formula & method & remark & result \\
\hline
amorphous Al73Ni27 oxynitride with 7% N & ML-r2SCAN+rVV10 & a learned potential made the glass & Young's modulus (Y) 152 GPa \\
NdN(100)/Ag$_3$AsS$_3$(11-20) interface & ML-r2SCAN+rVV10 & this method failed a lab check & interfacial work of separation 1.1 J m-2 \\